Co in P63/mmc, dilute Pd solute by ML-r²SCAN -> ΔH_sol (elemental solute reference) 0.4 eV
Au in I-43m, dilute Si solute by ML-r²SCAN -> ΔH_sol (elemental solute reference) 0.8 eV
Mn in I-43m, #217, dilute Ba impurity by ML-r²SCAN -> ΔH_sol (elemental solute reference) 3.6 eV
Tl in I4/mmm, #139, dilute Zr impurity by ML-r²SCAN -> ΔH_sol (elemental solute reference) 0.5 eV